rock salt-type SrO(001) with a Cu(001) overlayer by ML-r2SCAN+rVV10 with HSE06 band edges → n-type Schottky barrier height 2.20 eV
MoTe₂ monolayer in contact with Tl(0001) by ML-r2SCAN+rVV10 → work per unit area to rigidly separate the interface 0.48 J m-2
amorphous Se-S-Ge (31 at.% S and 27 at.% Ge, balance Se) by ML-r2SCAN+rVV10 (remark: a learned potential made the glass) → ΔEf -0.18 eV per atom
TiN(001) on KBr(001) (rock salt structure) by ML-r2SCAN+rVV10 with HSE06 band edges → n-type Schottky barrier height 1.36 eV
La₁₀Ga₄Si₃Te₃Se₂ (P4/mmm, No. 123) by ML-HSE → predicted band-gap energy 0.00 eV
cadmium(II) oxide (CdO) (Fm3̄m, No. 225), interstitial H (Hᵢ) by ML-HSE (remark: further charges may be stable) → trap level Et − Ev (0/+1) 0.93 eV
TbErAl₂Cr₄O₁₂ (P2, No. 3) by ML-r²SCAN → E_f -3.03 eV per atom
Na₂CeMgS₄ (P2/m, No. 10) by ML-r²SCAN → E_f -1.74 eV per atom